Machine-learning estimates, not calculations

| compound | case | functional | remark | result |
|---|---|---|---|---|
| wurtzite GaN | Se_N–H_i pair | ML-DFT-HSE06 | shallow levels aren't counted | (0/+2) CTL below the CBM 1.05 eV |
| 3C-SiC | Bi_Si–Sr_Si pair | ML-DFT-HSE06 | shallow levels aren't counted | (−1/0) CTL below the CBM 1.16 eV |
| monoclinic ZrO2 | Sn_Zr–Sr_Zr pair | ML-predicted DFT-HSE06 | shallow levels aren't counted | (−2/0) CTL below the CBM 3.79 eV |
| m-HfO2 | Li_Hf–Nb_Hf pair | estimated DFT-HSE06 | shallow levels aren't counted | (−4/−3) CTL below the CBM 0.4 eV |